| crystal | symmetry | case | theory | work function Φ [eV] |
|---|---|---|---|---|
| AlPt6Li3 | Cmmm | (100) slab | ML-r2SCAN meta-GGA | 4.12 |